Predictions of a model fitted to DFT for possibly hypothetical materials (not calculations)

Formula & Space group & System & Method & Remark & Defect formation energy at mid-gap under the most favorable growth conditions [eV] \\
\hline
cadmium diphosphide & P43212, #96 & sodium on the cadmium site & an ML model of the study of a defect (r²SCAN, against HSE06's band edges) & further charges may be stable & 0.5 \\